Surrogate-model predictions

{"formula": "tetragonal cadmium tin arsenide (110) covered by rhombohedral Ba3W2O9(01-12)", "xc": "ML-estimated r²SCAN+rVV10", "work of separation [J/m²]": 0.54}